ML estimates (not first-principles results).

Crystal; Functional; Remark; Electron injection barrier [eV]
Ti5Ge3/Ge(001) Schottky contact; ML-r2SCAN with HSE06 band edges; this method failed a lab check; 0.6